Properties predicted by machine learning for known or invented materials (not first-principles results):

Q: What does ML-r²SCAN give for Cu6Al5 (Pm)?
A: The predicted band gap is 0.00 eV.

Q: What does ML-r²SCAN give for Mg8Cd3BeS12 (P1, triclinic) (remark: without LO-TO splitting)?
A: The highest-frequency Γ mode without LO–TO splitting is 427 cm^-1.